Estimates, from a fitted model

# ML-estimated bulk modulus K [gigapascals]; ML-estimated highest phonon frequency [cm⁻¹]; ML-estimated enthalpy of formation ΔH_f [eV/at.]
SeCl2, 9.8 375 -0.34
Sr2CaTl2(CuO4)2, 120 601 -1.79
CoBrO (Pmmn, No. 59), 31.9 608 -0.91
AgGaO0.03S1.97, 66 401 -0.64
Bi3Ni4P3, 103 390 -0.28
BaSi3GeSb6S18, 25.3 537 -0.63
P0.01As0.99S, 10.3 407 -0.16
As8S7.9Se0.2, 11.2 380 -0.17
CuLaP2 (P4/nmm, No. 129), 95 302 -1.00
CrAs2, 121 319 -0.22
SnFO, 39.6 690 -2.09
MoEuO4, 89 807 -2.76
CrIO3, 63 738 -1.34
Fe1.61Mg0.39SiO4, 146 974 -2.40
V5Mo2, 199 303 -0.09
Cs3GdP2Se8, 17.4 457 -1.13